Machine-learning estimates, not calculations

- monoclinic hafnium oxide (space group P21/c), Nb_Hf-Na_Hf: ML-estimated hybrid DFT (HSE06) E_bind for Na_Hf⁰ + Nb_Hf⁺ -> (Na_Hf-Nb_Hf)⁺ (energy released on pairing) 0.23 eV
- 4H-silicon carbide, Sb_Si-Sb_Si: ML-predicted hybrid DFT (HSE06) (remark: shallow levels aren't counted) (0/+) defect level below the bottom of the conduction band 0.05 eV
- monoclinic zirconia, N_i-V_Zr: ML-predicted hybrid DFT (HSE06) E_bind for Fermi level at the host's own trapped hole's level (energy released on pairing) 3.14 eV